Surrogate-model predictions

Compound & Method & Remark & Ideal work of separation [J/m²] \\
\hline
P6/mmm NbB2(10-11) on Pnma Nb2C(100) & ML-estimated r2SCAN+rVV10 & - & 3.1 \\
film of orthorhombic TlI(010) on rhombohedral CsGeI3(11-20) & ML-estimated r2SCAN+rVV10 & - & 0.1 \\
film of cubic ZrB12(100) on ferroelectric orthorhombic HfO2(100) & ML-estimated r2SCAN+rVV10 & this method failed a lab check: work of separation & 2.3 \\
Pm-3m SrMg(100) on Fd-3m Ge(110) & ML-estimated r2SCAN+rVV10 & this method failed a lab check: work of separation & 2 \\